Estimates, from a fitted model

Columns: ML-estimated Poisson's ratio; ML-estimated shear modulus G [GPa]; ML-estimated bulk modulus [GPa]; ML-estimated thermal conductivity κ [W/(m K)]
Ta0.97Mo0.03C0.98, 0.23 218 345 47.2
ZrCo4Sn4, 0.27 72 139 7.5
Pr<sub>0.92</sub>Nd<sub>0.08</sub>, 0.28 15.1 29.6 8.0
Zn<sub>2</sub>SiCs<sub>2</sub>O<sub>5</sub>, 0.31 25.9 62 1.60
Hg<sub>2</sub>Ag<sub>2</sub>SrO<sub>4</sub>, 0.36 19.0 59 1.26
Hf<sub>2</sub>Nd<sub>2</sub>S<sub>7</sub>, 0.29 41.2 84 1.03
Zr0.86Ga0.14, 0.32 41.9 96 11.1
Ag<sub>4</sub>Ni<sub>3</sub>, 0.35 42.6 130 77